Estimated by a model fitted to DFT

trigonal Se(10-10) with a fluorite ThO2(111) overlayer was studied in ML-estimated r2SCAN+rVV10, where its W_sep equals 0.38 J/m^2.
Within ML-estimated r2SCAN+rVV10, P6/mmm HfB2(11-20) on Immm Li2PdO2(011) (remark: this method failed a lab check: work of separation) is found to have a W_sep of 1.53 J/m^2.
Within ML-estimated r2SCAN+rVV10, cubic V3Ge(110) with a hexagonal NbN(10-10) overlayer is found to have a W_sep of 3.83 J/m^2.
P4/nmm ZrSiSe(001) on P-3m1 Ge2Sb2Te5(0001) was studied in ML-estimated r2SCAN+rVV10 (remark: this method failed a lab check: work of separation), where its W_sep equals 0.27 J/m^2.
Within ML-estimated r2SCAN+rVV10, cubic ZrN(100) with a CsCl-type YbIn(100) overlayer is found to have a W_sep of 1.71 J/m^2.
ilmenite-type CaSnO3(01-12) with a cubic CeO2(110) overlayer was studied in ML-estimated r2SCAN+rVV10, where its W_sep equals 1.37 J/m^2.
orthorhombic Sr2Ta2O7(010) with a tetragonal CaHCl(001) overlayer was studied in ML-estimated r2SCAN+rVV10, where its W_sep equals 0.5 J/m^2.
hexagonal AlN(10-10) with a tetragonal CuAu(001) overlayer was studied in ML-estimated r2SCAN+rVV10 (remark: this method failed a lab check: work of separation), where its W_sep equals 2.3 J/m^2.
Within ML-estimated r2SCAN+rVV10, orthorhombic Na3AgO2(110) with a cubic CsBr(110) overlayer is found to have a W_sep of 0.58 J/m^2.
Pnna BiNbO4(010) on Pnnm OsP2(010) was studied in ML-estimated r2SCAN+rVV10, where its W_sep equals 0.87 J/m^2.
fcc Ag(100) with a cubic LaSb(100) overlayer was studied in ML-estimated r2SCAN+rVV10, where its W_sep equals 1.35 J/m^2.
Within ML-estimated r2SCAN+rVV10, antiperovskite Ti3InN(111) with a cubic HoTl(111) overlayer is found to have a W_sep of 2.64 J/m^2.
cubic V3Si(100) with an AuCu3-type TmIn3(110) overlayer was studied in ML-estimated r2SCAN+rVV10, where its W_sep equals 2.78 J/m^2.
double perovskite Ca3WO6(010) with a hexagonal MoSe2(0001) overlayer was studied in ML-estimated r2SCAN+rVV10, where its W_sep equals 0.35 J/m^2.
Within ML-estimated r2SCAN+rVV10, cubic NbO(110) with a tetragonal Mo3B2(201) overlayer is found to have a W_sep of 3.36 J/m^2.
Within ML-estimated r2SCAN+rVV10, rhombohedral AlF3(11-20) with a cubic K2SnCl6(110) overlayer is found to have a W_sep of 0.62 J/m^2.
cubic Ca3BiN(100) with a tetragonal V5Si3(100) overlayer was studied in ML-estimated r2SCAN+rVV10 (remark: this method failed a lab check: work of separation), where its W_sep equals 2.57 J/m^2.
hcp Os(0001) with a monoclinic NbSb2(10-1) overlayer was studied in ML-estimated r2SCAN+rVV10, where its W_sep equals 2.6 J/m^2.
Within ML-estimated r2SCAN+rVV10, Cmce CoGe2(110) on I-42d AgGaS2(101) (remark: this method failed a lab check: work of separation) is found to have a W_sep of 1.56 J/m^2.
Ga(010) on top of RuB2(110) was studied in ML-estimated r2SCAN+rVV10 (remark: this method has passed no lab check, and failed one on pairs that react), where its W_sep equals 2.44 J/m^2.
I4/mmm SnF4(001) on P21/c Ag2SiS3(001) was studied in ML-estimated r2SCAN+rVV10, where its W_sep equals 0.2 J/m^2.
P4/mbm YB4(001) on I-42m Cu2ZnSiTe4(110) was studied in ML-estimated r2SCAN+rVV10 (remark: this method failed a lab check: work of separation), where its W_sep equals 1.91 J/m^2.
bcc Ta(110) with a cubic TmMg(100) overlayer was studied in ML-estimated r2SCAN+rVV10, where its W_sep equals 3.03 J/m^2.
Within ML-estimated r2SCAN+rVV10, monoclinic TaON(111) with a hexagonal Pd2Ge(10-10) overlayer (remark: this method failed a lab check: work of separation) is found to have a W_sep of 1.56 J/m^2.
Within ML-estimated r2SCAN+rVV10, Fd-3m Ca2Ta2O7(100) on Fm-3m CaO(100) is found to have a W_sep of 0.7 J/m^2.
Within ML-estimated r2SCAN+rVV10, chalcopyrite ZnSnSb2(110) with a hexagonal Cr2AlC(0001) overlayer (remark: this method failed a lab check: work of separation) is found to have a W_sep of 2.74 J/m^2.
cubic ZnGa2O4(100) with a rock-salt LiI(110) overlayer was studied in ML-estimated r2SCAN+rVV10, where its W_sep equals 1.08 J/m^2.
Within ML-estimated r2SCAN+rVV10, cubic PbSe(100) with a cubic TaC(100) overlayer (remark: this method failed a lab check: work of separation) is found to have a W_sep of 1.08 J/m^2.
I4/mmm Hf3Te2(001) on Pm-3m Cu3Au(110) was studied in ML-estimated r2SCAN+rVV10, where its W_sep equals 1.04 J/m^2.
Within ML-estimated r2SCAN+rVV10, tetragonal CdGeAs2(110) with a cubic InP(110) overlayer is found to have a W_sep of 1.51 J/m^2.
I4/mmm TiH2(101) on P-1 Nb2Se9(010) was studied in ML-estimated r2SCAN+rVV10 (remark: this method failed a lab check: work of separation), where its W_sep equals 1.03 J/m^2.
Pt(111) on top of Sr2TiO4(001) was studied in ML-estimated r2SCAN+rVV10 (remark: this method failed a lab check: a work of adhesion's change between two substrates), where its W_sep equals 1.18 J/m^2.